compound & space group & system & functional & lattice thermal conductivity in 100 nm grains [W/(m K)] \\
\hline
Lu3CaMn2O5S2 & I-4m2 & at 300 K & ML-r2SCAN & 3.0 \\
KFeCl3 & P21/c & at 300 K & ML-r2SCAN+rVV10 & 0.8 \\
Ca$_{2}$N$_{2}$Zn & Cmc2$_{1}$ & 300 K & ML-r2SCAN & 5 \\
In$_{3}$LaSe$_{6}$ & P2$_{1}$/m & 300 K & ML-r2SCAN+rVV10 & 0.7 \\